Properties predicted by machine learning for real and hypothetical materials.

ML-BEEF-vdW, on RPBE's structures run on tetragonal Mg2Ti3In17Ni6(001) surface in No. 123 finished: adsorption energy of Cl by BEEF-vdW = -1.51 eV
ML-r²SCAN run on tetragonal NdNi2Ge2(103) surface in No. 139 finished: adsorption energy of S by r2SCAN = -1.77 eV
ML-RPBE run on Ag3Zn4Al4 in P-1, (001) surface finished: adsorption energy of OH by RPBE = -0.07 eV
ML-r²SCAN run on BaMg6ZrBiS10 in P1, (001) surface finished: adsorption energy of H by r2SCAN = -0.21 eV